Properties predicted by machine learning (not first-principles results):

* Lu2Co(SO4)2(HfO3)2 in P-1: ML-r²SCAN+U average electron effective mass 27.2 m_0
* CoCrO3 in P31: ML-r²SCAN+U average electron effective mass 4.9 m_0
* Na4Al2PdPb3O11 in C2: ML-r2SCAN average electron effective mass 0.95 m_0
* CoMnCrO4 in P4122: ML-r²SCAN+U average electron effective mass 1.80 m_0
* YbAgF4 in P-3m1: ML-r2SCAN average electron effective mass 37 m_0
* C13H17TaO3 in R3: ML-r²SCAN+rVV10 average electron effective mass 10.2 m_0
* KRbSn2GeTeS4 in P21: ML-r²SCAN+rVV10 average electron effective mass 0.63 m_0
* sodium gadolinium tungstate in P2/c: ML-r2SCAN average electron effective mass 5.9 m_0
* B3H11ClO7P2Zn in P-1: ML-r²SCAN+rVV10 average electron effective mass 1.80 m_0
* Zn2MgSnSe4 in Pmn21: ML-r2SCAN average electron effective mass 0.47 m_0
* CaSeF6 in R-3: ML-r2SCAN average electron effective mass 2.30 m_0
* RbUTlV2O9 in P-1: ML-r2SCAN average electron effective mass 28 m_0
* C8H18BrNO2SZn in P-1: ML-r2SCAN average electron effective mass 2.37 m_0
* SnAs4PbO8 in Pmmm: ML-r²SCAN+rVV10 average electron effective mass 0.88 m_0
* Ba2CaWO6 in I4/m: ML-r²SCAN+rVV10 average electron effective mass 0.89 m_0
* Mg3Mn4CdS8 in Fmmm: ML-r²SCAN+U average electron effective mass 0.60 m_0